Formula & Symmetry & Theory & ρ × λ (best axis) [×10⁻¹⁶ Ω m²] \\
\hline
MgGa₆Al & P-6m2 & ML-r2SCAN & 6.9 \\
Ag₁₁Sb₃ & Amm2 & ML-r2SCAN & 19.9 \\